# A fitted model's guesses for possibly hypothetical materials (not calculations)

With ML-r2SCAN+rVV10, we obtain for the cubic TiN(100)/L21 Co2MnGe(110) interface a contact potential difference Φ(TiN) − Φ(Co2MnGe) of -1.87 eV. With ML-r2SCAN+rVV10, we obtain for the cubic TiRu(110)/NaCl-type ErAs(100) interface a contact potential difference Φ(TiRu) − Φ(ErAs) of 0.57 eV. Calculations on the fcc Pt(100)/orthorhombic RuB2(110) interface, fit 3 with ML-r2SCAN+rVV10 yield a contact potential difference Φ(Pt) − Φ(RuB2) of 0.46 eV. Calculations on Im-3m Ta(110) on P-6m2 NbN(10-10) with ML-r2SCAN+rVV10 yield a contact potential difference Φ(Ta) − Φ(NbN) of -0.53 eV. Calculations on Pm-3n V3Sb(110) on Pm-3m ScPt3(111) with ML-r2SCAN+rVV10 yield a contact potential difference Φ(V3Sb) − Φ(ScPt3) of -1.11 eV. Calculations on the C40 NbGe2(10-10)/tetragonal Zr9S2(001) interface, fit 3 with ML-r2SCAN+rVV10 yield a contact potential difference Φ(NbGe2) − Φ(Zr9S2) of 0.56 eV. With ML-r2SCAN+rVV10, we obtain for the bcc Mo(100)/orthorhombic Nb3B4(011) interface, fit 3 a contact potential difference Φ(Mo) − Φ(Nb3B4) of -0.30 eV. Calculations on Pbcn Mo2C(010) on Pm-3m LaZn(110), fit 3 with ML-r2SCAN+rVV10 yield a contact potential difference Φ(Mo2C) − Φ(LaZn) of 1.24 eV.